Surrogate-model predictions

Within ML-estimated r²SCAN+rVV10, Fm-3m TbTe(100) on I-43m Pd16S7(110) is found to have a work of separation W_sep of 2.16 J m⁻².
Within ML-estimated r²SCAN+rVV10, the Tm(0001)/InTe(100) interface is found to have a work of separation W_sep of 2.34 J m⁻².
the Ru(10-10)/Bi(01-12) interface was studied in ML-estimated r²SCAN+rVV10, where its work of separation W_sep equals 2.83 J m⁻².
the Sr4P2O(001)/KI(110) interface was studied in ML-estimated r²SCAN+rVV10, where its work of separation W_sep equals 0.39 J m⁻².
Within ML-estimated r²SCAN+rVV10, Cu(111) in contact with C-terminated antiperovskite-structured Ti3AlC(001) (remark: this method has passed no lab check, and failed one on pairs that react) is found to have a work of separation W_sep of 2.84 J m⁻².
Within ML-estimated r²SCAN+rVV10, the BaAg5(11-21)/InBi(102) interface is found to have a work of separation W_sep of 1.08 J m⁻².
Within ML-estimated r²SCAN+rVV10, the Nb3Se4(10-10)/CdCN2(01-12) interface (remark: this method failed a lab check: work of separation) is found to have a work of separation W_sep of 1.12 J m⁻².
the ThN(100)/UO3(100) interface was studied in ML-estimated r²SCAN+rVV10 (remark: this method failed a lab check: work of separation), where its work of separation W_sep equals 2.7 J m⁻².
Cmcm ZrSi2(021) on Cmcm VB(010) was studied in ML-estimated r²SCAN+rVV10, where its work of separation W_sep equals 4.31 J m⁻².
Within ML-estimated r²SCAN+rVV10, the Ra(100)/NbGe2(10-10) interface is found to have a work of separation W_sep of 1.88 J m⁻².
the TiSi2(021) [Cmcm]/Sb(0001) interface was studied in ML-estimated r²SCAN+rVV10, where its work of separation W_sep equals 0.79 J m⁻².
the Hf2Ge(101)/Pd7Se2(10-1) interface was studied in ML-estimated r²SCAN+rVV10, where its work of separation W_sep equals 4.01 J m⁻².
the GaAs(100)/Li2Te(111) interface was studied in ML-estimated r²SCAN+rVV10, where its work of separation W_sep equals 0.52 J m⁻².
the NiMnSb(110)/Ac(111) interface was studied in ML-estimated r²SCAN+rVV10, where its work of separation W_sep equals 2.07 J m⁻².
Within ML-estimated r²SCAN+rVV10, the CoSn(0001)/Cu3Al(100) interface is found to have a work of separation W_sep of 3.77 J m⁻².
the ZrTe(10-11)/tetragonal YSi2(101) interface was studied in ML-estimated r²SCAN+rVV10, where its work of separation W_sep equals 1.94 J m⁻².